crystal; space group; case; theory; remark; result
crystalline MoNbN2/a-ZrO2 stack, with 2 O/nm² at the interface; -; -; ML-r2SCAN meta-GGA; "a learned potential made the glass; this method failed a lab check"; metal gate effective work function 4.3 eV
tetragonal LaNiGeH; P4/nmm; -; ML-r2SCAN meta-GGA; -; room-temperature resistivity 40 uOhm cm
Pm-3m ScPd3(100) on P21/m In6S7(001); -; -; ML-r2SCAN+rVV10; this method failed a lab check; work of separation 1.9 J/m2
ZnHgSi2As4; I-4; -; ML-r2SCAN meta-GGA; -; Tr(κ_L)/3 of the isotopically pure material at room temperature (BTE, r2SCAN functional) 5 W m-1 K-1
Sr8Ga4TiO16; P-1; -; ML-r2SCAN meta-GGA; -; formation energy from the elements -2.8 eV atom⁻¹
PbSnO3/SrZrO3 interface, strained to GdScO3 (001); -; -; an ML model of a dielectric-dependent hybrid + spin-orbit coupling; this method failed a lab check; VBO (PbSnO3 − SrZrO3) 1.0 eV
SnSe(010) [Cmcm] on a rhombohedral CsGeI3(11-20) substrate; -; -; ML-r2SCAN+rVV10 with HSE06 band edges; -; VBO (SnSe − CsGeI3) 0.8 eV
cubic FeCo(110)/c-BN(100) Schottky contact; -; -; ML-r2SCAN+rVV10 with HSE06 band edges; this method failed a lab check; E_c − E_F at the interface 3.4 eV
orthorhombic NiPd3Sn2(021); Ibam; -; ML-r2SCAN meta-GGA; -; work function Φ 4.6 eV
orthorhombic NiPd14Au; Amm2; -; ML-r2SCAN meta-GGA; -; plasma frequency ω_p 4.7 eV
rhombohedral Ti4Ni2N; R-3m; -; ML-r2SCAN meta-GGA; without LO-TO splitting; highest optical phonon frequency at Γ 576 cm-1
Mn2PdAl3; P4/mmm; -; ML-r2SCAN meta-GGA; -; formation energy from the elements -0.5 eV atom⁻¹
a-GaGeAsTeSe (atomic ratio Ga:Ge:As:Te:Se = 9:28:14:10:39); -; -; an ML model of a learned potential; -; ρ 4.7 g/cm3
rock salt-structured MgO(110)–Cu(111) interface; -; -; ML-r2SCAN+rVV10 with HSE06 band edges; -; E_c − E_F at the interface 3.1 eV
monoclinic Cu2ZrSe3; C2/m; -; ML-r2SCAN+rVV10; -; Tr(κ_L)/3 of the isotopically pure material at room temperature (BTE, r2SCAN functional) 1.6 W m-1 K-1
rhombohedral lanthanum gallium oxide (LaGaO3); R-3c; Cl dopant on an O site; ML-HSE06 hybrid DFT; further charges may be stable; (+/0) donor level above the valence band 5.4 eV
Ti5CoGa4; P4/mmm; -; ML-r2SCAN meta-GGA; -; formation energy from the elements -0.5 eV atom⁻¹
Nb; Im-3m; dilute Ru solute; ML-r2SCAN meta-GGA; -; heat of solution ΔH_sol from the pure element -1.1 eV
Pna21 CdP2(100) on Fddd Ag2SO4(001), fit 2; -; -; ML-r2SCAN+rVV10 with HSE06 band edges; -; VBO (CdP2 − Ag2SO4) 1.3 eV
orthorhombic Rb2NiAlF7; Imma; -; ML-HSE06 hybrid DFT; -; high-frequency dielectric constant 2.1
Be9Ga2FeRh3O18; Fdd2; -; ML-r2SCAN+U; -; compression modulus 211 GPa
Ru(0001) on NiGe(210) (MnP structure); -; -; ML-r2SCAN+rVV10; this method failed a lab check; work of separation 3.4 J/m2
tetragonal AgZn2InTe4; I-42m; neutral Te-site vacancy, Te-rich; ML-r2SCAN+rVV10; -; defect formation enthalpy ΔH_f 2.4 eV
Ge/Si0.125Ge0.875 on AlAs0.875Sb0.125(001); -; -; ML-HSE06 + spin-orbit coupling; this method failed a lab check; VBO (Ge − Si0.125Ge0.875) 0.1 eV